Estimates, from a fitted model

For each compound: ML-estimated Young modulus [GPa]; ML-estimated formation enthalpy per atom [eV/atom]; ML-estimated total thermal conductivity [W/(m K)]; ML-estimated volume per atom [Å³ per atom]; ML-estimated thermal expansion coefficient [10⁻⁶/K]
Y₀.₉₉Ca₀.₀₁CrO₃, 260, -3.21, 4.5, 10.89, 9
SiTl, 49.5, 0.19, 17, 24.5, 16
Co₃Cr, 309, 0.04, 33, 10.95, 11
cubic GeC₁.₀₁₇Si₀.₀₀₇₆B₀.₀₁₁₄ (F4̄3m, #216), 355, 0.15, 230, 11.95, 3.6
Ge₀.₈Sn₀.₂, 95, 0.02, 7.9, 24.6, 6.2
Eu2C, 44.4, -0.24, 3.1, 26.8, 17
Ti0.8Sn0.2, 128, -0.30, 3.9, 17.76, 11
F₂Mo₅Si, 224, -0.78, 12, 13.68, 9
La0.4Tb1.6SO2, 160, -3.65, 5.2, 17.32, 10
La0.05Y0.95Cu, 87, -0.19, 27, 21.2, 15
Li2P3H27N8, 19.4, -0.30, 1.9, 9.53, 27
Ta₀.₀₈Al₀.₂₂Ni₃.₀₄Ge₀.₆₆, 230, -0.32, 7.2, 11.47, 12
C₃CuTa₄, 331, -0.55, 24, 12.31, 6.7
Ag₂FeZr, 132, -0.07, 21, 16.81, 13
Ba₁₁C₈Sn₃, 38.0, -0.25, 1.3, 30.5, 16
Ti₀.₂V₀.₈C, 473, -0.63, 29, 9.47, 8